cubic CdTe(110) contacted by cubic Ir3Ge7(110)
functional: ML-r²SCAN+rVV10 with HSE06 band edges
remark: this method failed a lab check
n-type barrier height: 0.34 eV

orthorhombic LiB3O5(100) contacted by hexagonal Ho(0001)
functional: ML-r²SCAN+rVV10 with HSE06 band edges
remark: this method failed a lab check; 4f levels left out
n-type barrier height: 2.70 eV

I4/mmm TiAl3(001) on P63/mmc InGaO3(0001)
functional: ML-r²SCAN+rVV10 with HSE06 band edges
remark: this method failed a lab check
n-type barrier height: -0.33 eV

P4/mmm CoPt(001) on Pbcn AlTaO4(010)
functional: ML-r²SCAN+rVV10 with HSE06 band edges
remark: this method failed a lab check
n-type barrier height: 1.05 eV

Fm-3m NbN(100) on P4/mbm KAlF4(001)
functional: ML-r²SCAN+rVV10 with HSE06 band edges
remark: this method failed a lab check
n-type barrier height: 4.69 eV

hexagonal BeO(11-20) contacted by hexagonal ScB2(10-11)
functional: ML-r²SCAN+rVV10 with HSE06 band edges
remark: this method failed a lab check
n-type barrier height: 4.56 eV

P63/mmc C(0001) on I-42m Cu2CdGeSe4(001)
functional: ML-r²SCAN+rVV10 with HSE06 band edges
remark: this method failed a lab check
n-type barrier height: 0.19 eV

I4/mmm TiAl3(112) on P-3m1 MgO2H2(0001)
functional: ML-r²SCAN+rVV10 with HSE06 band edges
remark: this method failed a lab check
n-type barrier height: 4.19 eV

layered hexagonal MgMoN2(0001) contacted by hexagonal Ti(10-11)
functional: ML-r²SCAN+rVV10 with HSE06 band edges
remark: this method failed a lab check
n-type barrier height: 1.38 eV

orthorhombic SrCaGe(001) contacted by face-centered cubic Pt(111)
functional: ML-r²SCAN+rVV10 with HSE06 band edges
remark: this method failed a lab check
n-type barrier height: 0.65 eV

hexagonal CaTa4O11(11-22) contacted by rutile-type IrO2(110)
functional: ML-r²SCAN+rVV10 with HSE06 band edges
remark: this method failed a lab check
n-type barrier height: 2.87 eV

monoclinic Cu2SiS3(010) contacted by cubic Laves phase PrMg2(100)
functional: ML-r²SCAN+rVV10 with HSE06 band edges
remark: this method failed a lab check; 4f levels left out
n-type barrier height: 1.12 eV